ML-r2SCAN+rVV10 predicts that AgAlGeS4 [I-4] has a SOC-corrected formation energy of -0.70 eV/atom.
ML-r²SCAN predicts that GaTaO4 [Cmmm] has a SOC-corrected formation energy of -2.64 eV/atom.
ML-r²SCAN gives the Ba-Pt-Sn compound Ba5Pt2Sn5 [C2/m] a SOC-corrected formation energy of -0.75 eV/atom.
ML-r²SCAN gives the Ca-Pt-In compound CaPtIn [Pnma] a SOC-corrected formation energy of -0.91 eV/atom.
ML-r²SCAN predicts that the La-Y-Tc-Ir compound La7Y2TcIr6 [P-1] has a SOC-corrected formation energy of -0.62 eV/atom.
ML-r2SCAN+rVV10 predicts that the calcium scandium antimonide Ca3ScSb3 [P2_13] has a SOC-corrected formation energy of -1.20 eV/atom.
ML-r²SCAN gives the V-Co-Ga compound V2Co3Ga [Cmmm] a SOC-corrected formation energy of -0.21 eV/atom.
ML-r²SCAN gives the Mg-Cu-Sn-Pd compound Mg6CuSn10Pd10 [I4mm] a SOC-corrected formation energy of -0.46 eV/atom.